Surrogate-model predictions

## PtSi(101) on a BaBr$_{2}$(001) substrate
ML-predicted r2SCAN+rVV10 results
remark: this method failed a lab check: work of separation
work of separation: 0.6 J/m²

## Zr(0001) bonded to Ta$_{2}$B(101)
ML-predicted r2SCAN+rVV10 results
remark: this method has passed no lab check, and failed one on pairs that react
work of separation: 4.5 J/m²

## Os(0001) bonded to Ta$_{2}$Si(101)
ML-predicted r2SCAN+rVV10 results
remark: this method has passed no lab check, and failed one on pairs that react
work of separation: 5.4 J/m²

## ZrSiSe(001) on an InSe(0001) [P6$_{3}$/mmc] substrate
ML-predicted r2SCAN+rVV10 results
remark: this method failed a lab check: work of separation
work of separation: 0.2 J/m²

## bcc W(100) on a Ba$_{4}$As$_{2}$O(001) substrate
ML-predicted r2SCAN+rVV10 results
remark: this method failed a lab check: work of separation
work of separation: 1.7 J/m²

## TaMoN(001) on a BiFeO$_{3}$(11$\bar{2}$0) substrate
ML-predicted r2SCAN+rVV10 results
remark: this method failed a lab check: work of separation
work of separation: 2 J/m²

## Fm-3m PtSn2(110) on Fm-3m Au(100)
ML-predicted r2SCAN+rVV10 results
work of separation: 1.9 J/m²

## TiO$_{2}$(110) [P4$_{2}$/mnm] on a MgH$_{2}$(100) substrate
ML-predicted r2SCAN+rVV10 results
work of separation: 1 J/m²

## RbLuO$_{2}$(0001) on a Ba$_{3}$V$_{2}$O$_{8}$(0001) substrate
ML-predicted r2SCAN+rVV10 results
work of separation: 0.7 J/m²

## FePt(100) on a PrHg(110) substrate
ML-predicted r2SCAN+rVV10 results
work of separation: 3.6 J/m²

## NbC(100) on a Tl(0001) substrate
ML-predicted r2SCAN+rVV10 results
work of separation: 1 J/m²

## NiSi$_{2}$(111) on an OsSb$_{2}$(110) substrate
ML-predicted r2SCAN+rVV10 results
remark: this method failed a lab check: work of separation
work of separation: 1.2 J/m²

## Ta$_{4}$N$_{5}$(001) on a ZrN(100) substrate
ML-predicted r2SCAN+rVV10 results
work of separation: 2.8 J/m²

## Fd-3m HfMo2(100) on Imm2 Cu2SnTe3(101)
ML-predicted r2SCAN+rVV10 results
work of separation: 3 J/m²

## C2/m In2Si2O7(110) on Fdd2 PdF4(010)
ML-predicted r2SCAN+rVV10 results
work of separation: 1.3 J/m²

## La(111) bonded to W$_{2}$B(101)
ML-predicted r2SCAN+rVV10 results
remark: this method has passed no lab check, and failed one on pairs that react
work of separation: 3.4 J/m²

## PtAl(111) on an InN(0001)A substrate
ML-predicted r2SCAN+rVV10 results
remark: this method failed a lab check: work of separation
work of separation: 3.6 J/m²

## ZrW$_{2}$(100) on a BaO$_{2}$(001) substrate
ML-predicted r2SCAN+rVV10 results
remark: this method failed a lab check: work of separation
work of separation: 5.2 J/m²

## P63/mcm Zr5Ge3(10-10) on I4/mmm XeF2(101)
ML-predicted r2SCAN+rVV10 results
remark: this method failed a lab check: work of separation
work of separation: 5.6 J/m²

## P4/mmm TiAl(110) on Cmc21 Cs2S3(110)
ML-predicted r2SCAN+rVV10 results
remark: this method failed a lab check: work of separation
work of separation: 0.9 J/m²

## P4/mmm TiAl(101) on F-43m ZnSe(110)
ML-predicted r2SCAN+rVV10 results
remark: this method failed a lab check: work of separation
work of separation: 1.5 J/m²

## Al(111) on a RbHoS$_{2}$(0001) substrate
ML-predicted r2SCAN+rVV10 results
remark: this method failed a lab check: work of separation
work of separation: 0.2 J/m²

## Sn(101) on a MgF$_{2}$(100) substrate
ML-predicted r2SCAN+rVV10 results
remark: this method failed a lab check: work of separation
work of separation: 0.3 J/m²

## Ti(0001) on Mo2C(101) (ζ-Fe2N structure)
ML-predicted r2SCAN+rVV10 results
remark: this method has passed no lab check, and failed one on pairs that react
work of separation: 5.1 J/m²